# ML estimates for materials that may not exist

Formula & Symmetry & Theory & Debye temperature [K] \\
\hline
KTi6C4O4 & P21/m & ML-r2SCAN & 592 \\
Ta$_3$Re$_2$Bi$_3$Ru$_2$O$_{19}$ & R3m, #160 & ML-r2SCAN & 436 \\
GaSn$_2$WO$_5$ & P$\bar{4}$, #81 & ML-r2SCAN & 271 \\
Ra$_2$EuCl$_7$ & P2$_1$/c, #14 & ML-r2SCAN+rVV10 & 183 \\
Mg$_6$Ge$_5$Ag & Ibam, #72 & ML-r2SCAN & 243 \\
La$_3$ScAs$_4$ & Cmmm, #65 & ML-r2SCAN & 305 \\
La5Au4In & P4/mmm & ML-r2SCAN & 159 \\
BaMg$_5$Si$_3$ & Cmcm, #63 & ML-r2SCAN & 409 \\
PtAuZn$_2$ & P4/mmm, #123 & ML-r2SCAN & 216 \\
TaNi4Mg & F-43m & ML-r2SCAN & 448 \\
Ca14AgPdSe2Cl30 & P-1 & ML-r2SCAN+rVV10 & 240 \\
Sr2Mn(SeO3)3 & P-1 & ML-r2SCAN+U & 307 \\
In$_5$Ni$_4$Cu & P4/mmm, #123 & ML-r2SCAN & 275 \\
La$_2$V$_4$Fe$_3$Si$_6$C$_3$ & Cmm2, #35 & ML-r2SCAN & 566 \\
Pt$_8$S & I4/mmm, #139 & ML-r2SCAN & 209 \\
Sr$_2$Pd$_3$Zn$_4$In & P$\bar{4}$m2, #115 & ML-r2SCAN & 199 \\